1. tetragonal LaMg2Si2 (P4/mmm): ML-r²SCAN plasma energy 3.75 eV